Estimates, from a fitted model

Columns: ML-estimated enthalpy of formation [eV per atom]; ML-estimated atomic volume [Å³ per atom]
Mg2Cu0.4Ni0.6: -0.13 17.7
Na3Al2: 0.00 27
Ba2La (I4/mmm): 0.00 53
PbCo2: 0.25 14.7
RbErTl2Cl6: -1.92 31
Cs2BaI4: -1.92 49
Br2O: -0.01 25
Bi3NbO7: -1.79 14.7
Nd2Se5: -1.57 25
Sr2TiOF6: -3.88 14.0
AgPtI5 (C2/c): -0.21 35
Na2Si4O9: -2.97 10.7
Ca(AlH4)2: -0.22 11.0
Pd2MnGe: -0.50 14.7
Cu3SeO4 (P-43n): -0.74 12.6
Na1.2Y0.22Nb0.78Cl6: -1.72 27
TePbCl4 (Pnma): -0.84 29
Ca2AsHO5: -2.45 12.8
Lu5Ti: -0.07 27
SnO3: -1.18 12.4
Mn2O2S: -1.60 13.8
SiSO4: -2.08 12.9
RbYF4: -3.99 16.7
Ba2CO3: -2.58 18.0